Estimates for ideal, clean interfaces

ML-estimated r²SCAN+rVV10 predicts that Re(0001) on B-ended TiB2(0001) (aluminium diboride structure) (remark: this method has passed no lab check, and failed one on pairs that react) has a work of separation of 5.5 J/m². ML-estimated r²SCAN+rVV10 predicts that hexagonal niobium gallium carbide (0001) grown on trigonal Rb2PtC2(10-10) (remark: this method failed a lab check: work of separation) has a work of separation of 0.5 J/m². ML-estimated r²SCAN+rVV10 predicts that rhombohedral copper aluminum oxide (01-12) grown on orthorhombic barium hydride (001) has a work of separation of 0.7 J/m². ML-estimated r²SCAN+rVV10 predicts that trigonal samarium oxysulfide (01-11) grown on tetragonal tin monoxide (001) has a work of separation of 0.4 J/m². ML-estimated r²SCAN+rVV10 gives rhombohedral PtTe(0001) grown on L21 Co2FeAl(100) a work of separation of 2.2 J/m². ML-estimated r²SCAN+rVV10 predicts that Fm-3m BaF2(110) on Pnma Ca2Si(011) has a work of separation of 1.1 J/m². ML-estimated r²SCAN+rVV10 predicts that tetragonal AlGaAs2(001) [zincblende (100)] grown on cubic xenon(100) has a work of separation of 0.2 J/m². ML-estimated r²SCAN+rVV10 gives fcc palladium(110) grown on tetragonal bismuth oxyselenide (103) (remark: this method failed a lab check: work of separation) a work of separation of 1.9 J/m².